formula; method; remark; result
Zn0.5Cd0.5Se/Cd0.1875Mg0.8125Se0.8125Te0.1875 on AlSb(001); ML-HSE06+SOC; this method failed a lab check; conduction-band edge of Cd0.1875Mg0.8125Se0.8125Te0.1875 above that of Zn0.5Cd0.5Se 0.73 eV
junction between GaAsSb (Sb content 50%) and In0.625Al0.375As0.25P0.75, coherently strained to (001)-oriented AlAs0.4375Sb0.5625; ML-HSE06+SOC; this method failed a lab check; conduction-band edge of In0.625Al0.375As0.25P0.75 above that of GaAs0.5Sb0.5 0.25 eV
junction between GaAsSb (Sb content 25%) and AlGaAs (Al content 31.25%), coherently strained to (110)-oriented MgS; ML-HSE06+SOC; this method failed a lab check; conduction-band edge of Al0.3125Ga0.6875As above that of GaAs0.75Sb0.25 0.18 eV
junction between CdTe and HgMgS (Hg content 62.5%), coherently strained to (001)-oriented CdTe; ML-HSE06+SOC; this method failed a lab check; conduction-band edge of Hg0.625Mg0.375S above that of CdTe -0.94 eV
junction between AlGaP (Al content 56.25%) and GaAs, coherently strained to (001)-oriented AlP; ML-HSE06+SOC; this method failed a lab check; conduction-band edge of GaAs above that of Al0.5625Ga0.4375P 0.27 eV
Al0.1875Ga0.8125N/In0.0625Al0.9375N on GaN(10−10); ML-HSE06+SOC; this method failed a lab check; conduction-band edge of In0.0625Al0.9375N above that of Al0.1875Ga0.8125N 0.63 eV
junction between In0.0625Ga0.9375As0.5625Sb0.4375 and In0.5625Al0.4375As0.9375P0.0625, coherently strained to (001)-oriented In0.75Al0.25As; ML-HSE06+SOC; this method failed a lab check; conduction-band edge of In0.5625Al0.4375As0.9375P0.0625 above that of In0.0625Ga0.9375As0.5625Sb0.4375 0.12 eV
junction between GaAsSb (Sb content 75%) and In0.25Al0.75As0.625Sb0.375, coherently strained to (001)-oriented GaSb; ML-HSE06+SOC; this method failed a lab check; conduction-band edge of In0.25Al0.75As0.625Sb0.375 above that of GaAs0.25Sb0.75 0.45 eV